Estimated by a model fitted to DFT

According to ML-predicted r2SCAN+rVV10, Im-3m K(110) on R-3m As(0001) has a work of interfacial separation of 0.65 J/m^2.
According to ML-predicted r2SCAN+rVV10, hexagonal Li₃P(0001)/hexagonal SrCuAs(0001) has a work of interfacial separation of 1.22 J/m^2.
According to ML-predicted r2SCAN+rVV10, P63/mcm Zr5Si3(10-10) on F-43m LuNiSb(110) (remark: this method failed a lab check: work of separation) has a work of interfacial separation of 2.79 J/m^2.
At the ML-predicted r2SCAN+rVV10 level, cubic FeNi₃(100)/AlB2-type ThNi₂(0001) shows a work of interfacial separation of 4.48 J/m^2.
At the ML-predicted r2SCAN+rVV10 level, NiAs-type RhTe(101̄0)/η′-Cu₆Sn₅(001) shows a work of interfacial separation of 1.26 J/m^2.
According to ML-predicted r2SCAN+rVV10, hexagonal LaCu₂(101̄1)/tetragonal MnPd(001) has a work of interfacial separation of 2.66 J/m^2.
According to ML-predicted r2SCAN+rVV10, orthorhombic SrNbO₃(101)/tetragonal BaO₂(001) (remark: this method failed a lab check: work of separation) has a work of interfacial separation of 0.98 J/m^2.
At the ML-predicted r2SCAN+rVV10 level, hexagonal WN(0001)/orthorhombic PdSi(101) shows a work of interfacial separation of 4.08 J/m^2.
At the ML-predicted r2SCAN+rVV10 level, tetragonal CoPt(100)/monoclinic TaSe₃(101̄) shows a work of interfacial separation of 1.34 J/m^2.
At the ML-predicted r2SCAN+rVV10 level, cubic CoSi₂(110)/fcc Cu(111) shows a work of interfacial separation of 3.3 J/m^2.
According to ML-predicted r2SCAN+rVV10, I41/a BaMoO4(101) on P42/mnm TiO2(101) has a work of interfacial separation of 0.71 J/m^2.
According to ML-predicted r2SCAN+rVV10, tetragonal MoSi₂(001)/chalcopyrite CuInTe₂(110) (remark: this method failed a lab check: work of separation) has a work of interfacial separation of 1.06 J/m^2.
At the ML-predicted r2SCAN+rVV10 level, Fd-3m SrPd2(110) on Fm-3m SrO(100) (remark: this method failed a lab check: work of separation) shows a work of interfacial separation of 0.96 J/m^2.
At the ML-predicted r2SCAN+rVV10 level, cubic Cu₃Au(110)/cubic TmMg(110) shows a work of interfacial separation of 3.35 J/m^2.
According to ML-predicted r2SCAN+rVV10, L12 HfIr₃(111)/hexagonal Pd₂Ge(112̄1) has a work of interfacial separation of 3.91 J/m^2.
According to ML-predicted r2SCAN+rVV10, CsCl-type TmTl(111)/D03 LaMg₃(111) has a work of interfacial separation of 2.27 J/m^2.
According to ML-predicted r2SCAN+rVV10, hexagonal Hf₅Ge₃(101̄0)/Cu3Au-type PaIr₃(110) has a work of interfacial separation of 5.43 J/m^2.
According to ML-predicted r2SCAN+rVV10, Sn(100) on a MoO₃(100) (molybdite type) substrate (remark: this method failed a lab check: a work of adhesion's change between two substrates) has a work of separation (WoS) of 0.62 J/m^2.
At the ML-predicted r2SCAN+rVV10 level, I-42m Cu2HgSiTe4(001) on Fd-3m Si(100) shows a work of interfacial separation of 1.18 J/m^2.
At the ML-predicted r2SCAN+rVV10 level, tetragonal Ta₅Si₃(110)/C15 MgCu₂(100) shows a work of interfacial separation of 3.65 J/m^2.
According to ML-predicted r2SCAN+rVV10, Ir(001) on AlPO4(10−12) (berlinite structure) (remark: this method failed a lab check: a work of adhesion's change between two substrates) has a work of separation (WoS) of 0.94 J/m^2.
According to ML-predicted r2SCAN+rVV10, P42/mnm TaO2(100) on R-3m PtCoO2(0001) has a work of interfacial separation of 3.92 J/m^2.
At the ML-predicted r2SCAN+rVV10 level, β-W(100)/bcc V(111) shows a work of interfacial separation of 5.91 J/m^2.
According to ML-predicted r2SCAN+rVV10, P63/mmc AuSn(10-11) on Pm-3m ScPt(111) has a work of interfacial separation of 2.44 J/m^2.